Surrogate-model predictions

Calculations on P on Hf's site next to interstitial H in HfO2 (Pca21) with estimated hybrid DFT (HSE06) (remark: shallow levels aren't counted) yield a (2-/0) CTL below the CBM of 1.49 eV.
Calculations on Mn on Ga's site next to Re on Ga's site in wurtzite GaN (P63mc) with ML-estimated hybrid DFT (HSE06) (remark: shallow levels aren't counted) yield a (-/0) CTL below the CBM of 0.19 eV.
With ML-estimated hybrid DFT (HSE06), we obtain for Be on Al's site next to Li on Al's site in α-Al2O3 (R-3c) (remark: shallow levels aren't counted) a (+/2+) CTL below the CBM of 7.75 eV.
With ML-hybrid DFT (HSE06), we obtain for Fe at the Ga position paired with Ti at the Ga position in beta-gallium oxide (remark: shallow levels aren't counted) a (-/0) CTL below the CBM of 0.14 eV.
Calculations on Se on As's site next to interstitial Li in zinc-blende GaAs (F-43m) with estimated hybrid DFT (HSE06) (remark: shallow levels aren't counted) yield a (0/2+) CTL below the CBM of 0.15 eV.
With estimated hybrid DFT (HSE06), we obtain for a Pd-vacancy complex in carbon (No. 227) (remark: shallow levels aren't counted) a (-/0) CTL below the CBM of 3.22 eV.
Calculations on Mg on Zr's site next to interstitial O in monoclinic ZrO2 (P21/c) with ML-hybrid DFT (HSE06) (remark: shallow levels aren't counted) yield a (4-/2-) CTL below the CBM of 2.28 eV.
Calculations on Zr on Ca's site next to interstitial Cu in CaF2 (Fm-3m) with surrogate hybrid DFT (HSE06) (remark: shallow levels aren't counted) yield a (-/0) CTL below the CBM of 1 eV.
Calculations on Ca on W's site next to Mo on W's site in 2H-WS2 (P63/mmc) with ML-hybrid DFT (HSE06) (remark: shallow levels aren't counted) yield a (-/0) CTL below the CBM of 1.22 eV.
With ML-predicted hybrid DFT (HSE06), we obtain for S at the C position paired with a Cl interstitial in 4H-silicon carbide (No. 186) (remark: shallow levels aren't counted) a (0/+) CTL below the CBM of 0.33 eV.
Calculations on I at the N position paired with a Ni interstitial in wurtzite aluminum nitride with estimated hybrid DFT (HSE06) (remark: shallow levels aren't counted) yield a (2+/3+) CTL below the CBM of 4.32 eV.
With ML-hybrid DFT (HSE06), we obtain for C on Sn's site next to Nb on Sn's site in rutile SnO2 (P42/mnm) (remark: shallow levels aren't counted) a (+/2+) CTL below the CBM of 2.52 eV.